ZrRu2/Si(001) Schottky junction / ML-r2SCAN / interface energy -0.26 J/m²
TiTe/ZnO(000-1) Schottky junction / ML-r2SCAN / interface energy -3.94 J/m²
CoSi/c-BN(001) Schottky junction / ML-r2SCAN / interface energy 4.41 J/m²
NbRh on InGaP2(001) / ML-r2SCAN / interface energy 0.02 J/m²
Ta5B6/c-BN(001) Schottky junction / ML-r2SCAN / interface energy 4.50 J/m²
YRh/3C-SiC(001) Schottky junction / ML-r2SCAN / interface energy 1.12 J/m²
MoNi4/Ge(111) Schottky junction / ML-r2SCAN / interface energy 0.22 J/m²
PtSi/CdZnTe2(110) Schottky junction / ML-r2SCAN / interface energy 0.78 J/m²